Estimates for ideal, clean interfaces

ML-r²SCAN+rVV10 run on C2/c BiVO4(11-1) on Pnnm RuSb2(010) finished: ideal work of separation = 0.44 J/m²
ML-r²SCAN+rVV10 run on Ti3AlC2(0001) on FePt(101) finished: ideal work of separation = 4.69 J/m²
ML-r²SCAN+rVV10 run on I-42d ZnSiAs2(110) on R-3 CaSnO3(10-14) finished: ideal work of separation = 1.51 J/m²
ML-r²SCAN+rVV10 run on SrAg5(0001) on Ti3AlN(111) finished: ideal work of separation = 2.61 J/m²
ML-r²SCAN+rVV10 run on YZn(111) on Bi3Se4(0001) finished: ideal work of separation = 3.27 J/m²
ML-r²SCAN+rVV10 run on TmIn3(110) on AlSb(110) (remark: this method failed a lab check: work of separation) finished: ideal work of separation = 1.56 J/m²
ML-r²SCAN+rVV10 run on V2AlC(0001) on Lu2O3(100) (remark: this method failed a lab check: work of separation) finished: ideal work of separation = 1.87 J/m²
ML-r²SCAN+rVV10 run on P2/c InNbO4(010) on I-4 ZnGa2Se4(001) finished: ideal work of separation = 0.86 J/m²
ML-r²SCAN+rVV10 run on Ta(110) bonded to PbWO4(001) (remark: this method failed a lab check: a work of adhesion's change between two substrates) finished: ideal work of separation = 1.87 J/m²
ML-r²SCAN+rVV10 run on Ti2C(111) on Hf3Ge2(111) finished: ideal work of separation = 4.26 J/m²
ML-r²SCAN+rVV10 run on Ag(110) on Ge(111) (remark: this method failed a lab check: work of separation) finished: ideal work of separation = 1.78 J/m²
ML-r²SCAN+rVV10 run on Cu(100) on SrNbO3(010) finished: ideal work of separation = 1.71 J/m²
ML-r²SCAN+rVV10 run on NaF(100) on RbLuSe2(11-20) finished: ideal work of separation = 0.44 J/m²
ML-r²SCAN+rVV10 run on IrGe(001) on Ta2O5(100) (remark: this method failed a lab check: work of separation) finished: ideal work of separation = 0.84 J/m²
ML-r²SCAN+rVV10 run on Pd3S(111) on VRh3(110) finished: ideal work of separation = 4.21 J/m²
ML-r²SCAN+rVV10 run on PtCoO2(0001) on LiOH(001) (remark: this method failed a lab check: work of separation) finished: ideal work of separation = 1.22 J/m²